{"compound": "Al3Sc(111) deposited on Nb2O5(111) (B-type pentoxide structure)", "method": "ML-r2SCAN+rVV10 with HSE06 band edges", "electron barrier [eV]": 0.3}
{"compound": "monoclinic ordered LaAgTe1.5S0.5", "space_group": "Cm", "method": "ML-r2SCAN and r2SCAN+rVV10", "static dielectric constant": 19}